C1 Sc4 Si2 [I4/mmm] was studied in ML-r²SCAN, where its predicted E_gap equals 0.0 eV. Within ML-r²SCAN, Ca3 Ge1 O12 Se4 [I4₁/a] is found to have a predicted E_gap of 4.3 eV. Within ML-r2SCANh, As8 B16 Bi1 P7 [I-4] is found to have a predicted E_gap of 1.6 eV. Ba3 Ge4 In3 [Im-3m] was studied in ML-r²SCAN, where its predicted E_gap equals 0.0 eV. Within ML-r2SCAN+U, Ge3 Ni3 O12 V2 [C2/m] is found to have a predicted E_gap of 1.5 eV. Au1 Ni6 Si1 [Pmm2] was studied in ML-r²SCAN, where its predicted E_gap equals 0.0 eV. Within ML-r2SCAN+rVV10, C₁₂H₈FeGa₂O₄ [C2/c] is found to have a predicted E_gap of 3.1 eV. Ga3 La5 Rh3 Ti5 [Pm] was studied in ML-r²SCAN, where its predicted E_gap equals 0.0 eV.